ML estimates (not simulated directly)

Within ML-DFT-r2SCAN, Pr4As2O3S6 [Iba2] is found to have an effective mass of a hole (m*h) of 2.2 mₑ. A neutral Lu vacancy in LuO2 [C2/m] (Lu-rich) was studied in ML-DFT-r2SCAN, where its formation enthalpy equals 13.7 eV. Within ML-DFT-r2SCAN, Lu4GaGe3PRu3(11-22) surface [P31m] is found to have a surface energy per unit area of 1.5 J/m². Within ML-DFT-r2SCAN, Zr2Zn9MoPt6 [Cmcm] is found to have a predicted electronic band gap of 0.0 eV. Within ML-DFT-r2SCAN, TiB31CN31 [R3m] is found to have an ε∞ (r2SCAN) of 4.9. a CdSe/CdTe0.6875S0.3125 heterostructure (substrate: GaSb(110)) was studied in ML-HSE06 + spin-orbit coupling (remark: this method failed a lab check), where its VBO (first layer relative to the second layer) equals -0.7 eV. Co16Rh47Zn [Cm] was studied in ML-DFT-r2SCAN, where its enthalpy of formation equals 0.0 eV per atom. amorphous 46SiO2–39.1HfO2–8Al2O3–6.9Nb2O5 (mol%) was studied in ML-r2SCAN with HSE06's shift (remark: a learned potential made the glass; this method failed a lab check), where its predicted E_Tauc equals 4.7 eV.